1. amorphous Si76Y24 oxynitride with 44% N: ML-r²SCAN+rVV10 (remark: a learned potential made the glass) Young's modulus 134 GPa
2. cubic Li2Se(111) on top of rhombohedral InSe(0001): ML-r²SCAN+rVV10 (remark: this method failed a lab check) work of separation 0.26 J/m²
3. fcc Co(100)/monoclinic YNbO4(010) interface: ML-r²SCAN+rVV10 with HSE06 band edges (remark: this method failed a lab check) electron barrier 0.72 eV
4. monolayer MoTe2/1T-TaS2 interface: ML-r²SCAN+rVV10 with HSE06 band edges (remark: this method failed a lab check) electron barrier 1.16 eV
5. cubic SrMn2NbZnSi3(1 0 0) surface [Fm-3m]: ML-DFT (r2SCAN) work function 3.53 eV
6. tetragonal Ba3Mn2O7 [I4/mmm]: ML-r²SCAN+U shear modulus 68 GPa
7. Ca3WN3 [R3m]: ML-DFT (r2SCAN) (remark: without LO-TO splitting) top optical phonon 856 cm-1
8. tetragonal Mg2SnGeP4 [I-4], one germanium and one tin atom with their lattice sites swapped, charge: 0: ML-DFT (r2SCAN) energy to exchange two nearby atoms 0.11 eV
9. Sr2Co4ZnSb3 [Pmn21]: ML-DFT (r2SCAN) estimated band gap 0.00 eV
10. tetragonal double perovskite Sr2GaSbO6, At atom occupying an O lattice site: ML-r²SCAN with HSE06 band edges (remark: further charges may be stable) transition level above valence band (+1/0) 3.08 eV
11. monoclinic Li3ScRh2O6(1 0 1) surface [C2/m]: ML-DFT (r2SCAN) surface energy 1.31 J/m2
12. monolayer PtTe2/ZrTe2 interface: ML-r²SCAN+rVV10 unrelaxed work of separation 0.26 J/m²
13. tetragonal Be3Zn23Fe2 [P4/mmm]: ML-DFT (r2SCAN) estimated band gap 0.00 eV
14. orthorhombic Ba2ZnWN4 [Pmmn]: ML-DFT (r2SCAN) mean electron mass 0.78 m_e
15. Al0.4375Ga0.5625N/In0.0625Al0.9375N on In0.3125Al0.6875N(0001): ML-HSE06+SOC (remark: this method failed a lab check) electron barrier from the first layer into the second 0.47 eV
16. NiAl(110)/ZnWO4(010) interface: ML-r²SCAN+rVV10 (remark: this method failed a lab check) work of separation 0.84 J/m²